Estimates for ideal, clean interfaces

ML-estimated r2SCAN+rVV10 run on Ti3AlC2(0001) [P63/mmc]/Ti6Ge5(110) [Ibam] interface finished: ideal work of separation = 4 J/m²
ML-estimated r2SCAN+rVV10 run on P-3m1 PdTe2(0001) on Fm-3m SrF2(111) (remark: this method failed a lab check: work of separation) finished: ideal work of separation = 0.3 J/m²
ML-estimated r2SCAN+rVV10 run on interface between Pt(001) and C(110) (diamond structure) (remark: this method failed its lab check) finished: ideal work of separation = 4.4 J/m²
ML-estimated r2SCAN+rVV10 run on SrSn2As2(0001) [R-3m]/Si(111) [Fd-3m] interface (remark: this method failed a lab check: work of separation) finished: ideal work of separation = 1.3 J/m²
ML-estimated r2SCAN+rVV10 run on Im-3m Na(110) on P21/c La2Si2O7(001) (remark: this method failed a lab check: work of separation) finished: ideal work of separation = 0.9 J/m²
ML-estimated r2SCAN+rVV10 run on Zr3AlN(001) [Cmcm]/In4Sn3O12(100) [P-1] interface (remark: this method failed a lab check: work of separation) finished: ideal work of separation = 3.5 J/m²
ML-estimated r2SCAN+rVV10 run on Cs2ZrCl6(100) [Fm-3m]/Cr2O3(01-12) [R-3c] interface finished: ideal work of separation = 0.3 J/m²
ML-estimated r2SCAN+rVV10 run on CsS(101) [Immm]/Sr3P2O8(01-12) [R-3m] interface finished: ideal work of separation = 0.7 J/m²
ML-estimated r2SCAN+rVV10 run on PtSi(101) [Pnma]/Co(110) [Fm-3m] interface finished: ideal work of separation = 3.6 J/m²
ML-estimated r2SCAN+rVV10 run on W(110) [Im-3m]/Pr2O2Se(0001) [P-3m1] interface (remark: this method failed a lab check: work of separation) finished: ideal work of separation = 1.9 J/m²
ML-estimated r2SCAN+rVV10 run on ScB12(100) [Fm-3m]/Ti5Si3(10-10) [P63/mcm] interface finished: ideal work of separation = 4.9 J/m²
ML-estimated r2SCAN+rVV10 run on LaMg(111) [Pm-3m]/Al(100) [Fm-3m] interface finished: ideal work of separation = 2 J/m²
ML-estimated r2SCAN+rVV10 run on P6/mmm NbAu2(10-10) on P63/mmc Cd(10-10) finished: ideal work of separation = 3 J/m²
ML-estimated r2SCAN+rVV10 run on SiSe2(010) [Ibam]/ThO2(110) [Fm-3m] interface finished: ideal work of separation = 0.4 J/m²
ML-estimated r2SCAN+rVV10 run on PrH2(110) [Fm-3m]/Hf5Te4(110) [I4/m] interface finished: ideal work of separation = 1.1 J/m²
ML-estimated r2SCAN+rVV10 run on MoO2(101) [P42/mnm]/LiTl(111) [Pm-3m] interface finished: ideal work of separation = 1.8 J/m²